Estimated by a model fitted to DFT

formula	space group	system	functional	result
SiC	P63mc	Sc in interstitial configuration in the +1 charge state, 4H	ML-predicted HSE06	kinetic barrier to long-range diffusion 2.67 eV
zinc-blende CdTe	-	S_Te with a neighbouring V_Te in charge state 0	ML-predicted HSE06	rate-limiting migration barrier 1.66 eV
wurtzite BeO	-	0 state of Zr atom at an interstitial site	ML-predicted HSE06	diffusion barrier 1.8 eV
rock-salt TiC	-	C-site Ga with an adjacent C vacancy	ML-r2SCAN	hopping barrier for long-range diffusion 4.63 eV
TaC	Fm-3m	F migration by the interstitial mechanism, rock-salt	surrogate r2SCAN	long-range migration barrier 2.82 eV
In2O3	-	W in interstitial configuration in the +4 charge state, bixbyite	ML-estimated r2SCAN	hopping barrier for long-range diffusion 1.9 eV
AlAs	F-43m	Bi migration by the interstitial mechanism, zinc-blende, charge +1	estimated r2SCAN	kinetic barrier to long-range diffusion 1.09 eV
Y3Al5O12	Ia-3d	C atom at an interstitial site carrying total charge -2, garnet	estimated HSE06	migration barrier 1.41 eV
GaP	F-43m	vacancy-mediated N_P (V_P partner) with charge +1, zinc-blende	ML-HSE06	migration barrier 2.82 eV
GaN	P63mc	Fe_int in the 0 charge state, wurtzite	ML-predicted HSE06	diffusion barrier 0.96 eV
TaN	-	Ag_N-V_N pair, WC-type	ML-estimated r2SCAN	rate-limiting migration barrier 4.81 eV
BAs	F-43m	H migration by the interstitial mechanism, zinc-blende, charge +1	ML-estimated HSE06	migration barrier 0.61 eV
CaF2	-	Pt atom at an interstitial site carrying total charge +2, fluorite-type	ML-r2SCAN	migration barrier 2.07 eV
θ-Al2O3	-	vacancy-mediated As_O (V_O partner) carrying total charge -1	ML-r2SCAN	long-range migration barrier 4.12 eV
HfO2	-	interstitial P atom in the +3 charge state, polar orthorhombic	estimated r2SCAN	kinetic barrier to long-range diffusion 1.46 eV
tetragonal ZrO2	-	vacancy-assisted C on O sites (with V_O) carrying total charge 0	surrogate r2SCAN	migration barrier 1.48 eV
rutile GeO2	-	Br_O–V_O pair in the +1 charge state	ML-estimated r2SCAN	kinetic barrier to long-range diffusion 3.56 eV
Si	-	Ba_i with charge +2, diamond-cubic	surrogate r2SCAN	activation energy for migration 1.6 eV
Si3N4	-	+1 state of Ta_int, β-phase	ML-estimated HSE06	migration enthalpy 0.61 eV
bixbyite Y2O3	-	+3 state of W_i	estimated r2SCAN	long-range migration barrier 2.19 eV
rock-salt TiN	-	B substituting N and migrating via a N vacancy	surrogate r2SCAN	kinetic barrier to long-range diffusion 3.4 eV
zinc-blende ZnSe	-	substitutional P on the Zn sublattice diffusing with a Zn vacancy with charge +1	ML-r2SCAN	migration barrier 2.3 eV
C	Fd-3m	O_C with a neighbouring V_C in charge state -2, diamond-cubic	ML-HSE06	long-range migration barrier 6.02 eV
SnO	-	+3 state of Fe_i, tetragonal	estimated HSE06	migration enthalpy 0.65 eV